* SrCo2As2 (I4/mmm), (001) surface: an ML model of the study of adsorption in HSE06+D4 (starting from r2SCAN's structures) OH adsorption energy (HSE06+D4) -1.3 eV
* Pt3Re gate on amorphous alumina, with 7 interfacial O atoms per nm²: ML-DFT-r2SCAN (remark: a learned potential made the glass; this method failed a lab check) EWF 6.4 eV